# Approximate values from a learned model for known or invented materials

- Ca2La3Si9 (Cmcm): ML-r2SCAN meta-GGA estimated band gap 0.0 eV
- R-3m SrCN2(11-20) on Fd-3m La2Hf2O7(110): ML-r²SCAN+rVV10 (remark: this method failed a lab check) ideal work of separation 0.9 J/m²
- silver indium telluride (I-42d), Ag_In + In_Ag antisite pair, charge: 0: ML-r²SCAN+rVV10 E_f (close antisite pair) 0.8 eV
- HfO2(001) (baddeleyite type) with a Tl(0001) overlayer: ML-r²SCAN+rVV10 with HSE06 band edges barrier height Φ_Bn 1.4 eV
- tetragonal CaO2(001) on top of cubic Rb2Se(110): ML-r²SCAN+rVV10 (remark: this method failed a lab check) ideal work of separation 0.4 J/m²
- Cd2MgS3 (Cm): ML-r2SCAN meta-GGA bulk modulus K 59 GPa
- Pt3Ge (I4/mcm), (111) facet: ML-r2SCAN meta-GGA surface energy 1.5 J/m²
- amorphous Si0.8Ta0.2O2.1: ML-r2SCAN meta-GGA (remark: a learned potential made the glass) static k value 5.4